Rough figures, taken from calculations and perturbed at random

With approximate HSE06, we obtain for interstitial O in β-Ga2O3 a ε(+1/0) referenced to the valence band edge of 0.79 eV.
With approximate HSE06, we obtain for the Si_Ga-V_Ga complex in cubic GaAs (remark: v_Ga can rearrange into a lower defect) a complex binding energy, Si_Ga(+1) + v_Ga(-1) → Si_Ga–v_Ga(0) of 0.52 eV.
Calculations on a nearest-neighbor pair of Ga substituting for Al and C at an Al site in α-Al2O3 in R-3c with approximate HSE06 (remark: C_Al–Ga_Al(-4) has rearranged away from the named sites; the host may rearrange around C_Al–Ga_Al(-4); C_Al–Ga_Al(-4) may not be converged; C_Al–Ga_Al(-5) can rearrange into a lower defect; C_Al–Ga_Al(-5) has rearranged away from the named sites; the host may rearrange around C_Al–Ga_Al(-5); some electrons of C_Al–Ga_Al(-5) may be the host's own; C_Al–Ga_Al(-5) may not be converged) yield a position of the -4/-5 level above the VBM of 8.04 eV.
With approximate HSE06, we obtain for the B_Si substitutional defect in the first coordination shell of P on the C sublattice in 4H-SiC in P63mc (remark: B_Si–P_C(0) can rearrange into a lower defect) a fixed-charge binding energy for B_Si(-1) + P_C(+1) → B_Si–P_C(0) of 1.53 eV.
Calculations on diffusing Fe interstitials in the +2 charge state in InP in F-43m (zinc-blende, unpaired electrons: 4) with approximate r2SCAN yield a long-range migration barrier (in all three dimensions) of 1.14 eV.
Calculations on substitutional hafnium on the indium sublattice paired with substitutional zinc on the indium sublattice in bixbyite In2O3 with approximate HSE06 yield a binding energy of the +1 complex of 0.69 eV.
With approximate HSE06, we obtain for a F_i interstitial beside sulfur on the oxygen site in baddeleyite-type HfO2 (remark: S_O–F_i(+3) can rearrange into a lower defect; S_O–F_i can rearrange into a lower defect; the host may rearrange around S_O–F_i(+3); F_i can rearrange into a lower defect) a defect-pair binding energy for S_O(+4) + F_i(-1) → S_O–F_i(+3) of 2.53 eV.
With approximate HSE06, we obtain for H interstitial [+1] in MoS2 (bulk 2H) a diffusion barrier (within the (0 0 1) plane) of 0.31 eV.